Learned estimates of DFT results for possibly hypothetical materials

ML-DFT-r2SCAN gives the Si_Hf + Hf_Si antisite pair in hafnium monosilicide (HfSi) (Pnma, no. 62) (charge: 0) an energy to exchange two nearby atoms of 6.07 eV.
ML-r2SCAN+rVV10 predicts that a Mn4Ge6S5O5(010) slab (Pmmm, no. 47) (from the bulk band edges) has an ionization energy of 4.76 eV.
ML-r2SCAN with HSE06 band edges gives V on Si's site in ZrSiO4 (P2/c) (remark: further charges may be stable) a transition level above valence band (+1/0) of 2.56 eV.
ML-DFT-r2SCAN gives amorphous HfO2 with a Ga3Cr overlayer (remark: a learned potential made the glass) a unrelaxed work of separation of 0.85 J/m².
ML-evGW0 gives Sc2AlN3 (scandium aluminum nitride) (Imm2, no. 44) an estimated band gap of 1.88 eV.
ML-r2SCAN+rVV10 with HSE06 band edges predicts that Ga-site Mg (Mg_Ga) in In2GaI5 (indium gallium iodide) (C2/c, no. 15) (remark: further charges may be stable) has a transition level above valence band (0/-1) of 0.59 eV.
ML-DFT-HSE06 predicts that calcium trisulfide (CaS3) (P21/m, no. 11) has an electronic permittivity of 5.23.
ML-DFT-r2SCAN gives the (100) surface of Hf4GeSi (I422) a work function of 3.82 eV.